| Crystal | Symmetry | Method | T_Debye [K] |
|---|---|---|---|
| rhombohedral AuPt2Si4 | R-3m | ML-DFT-r2SCAN | 251 |
| Ca2In3AgGe4 | P-4m2 | ML-DFT-r2SCAN | 158 |
| Ce4BiSbSe2 | I4/mmm | ML-DFT-r2SCAN | 233 |
| orthorhombic Ru3S5F2 | Cmcm | ML-r2SCAN+rVV10 | 394 |
| orthorhombic Ca2RhIrN2 | Pmmm | ML-DFT-r2SCAN | 382 |
| Zn3Bi2 | R-3c | ML-r2SCAN+rVV10 | 158 |
| rhombohedral RuPt2Pd | R-3m | ML-DFT-r2SCAN | 320 |
| trigonal Sr4BiS2 | P-3 | ML-r2SCAN+rVV10 | 229 |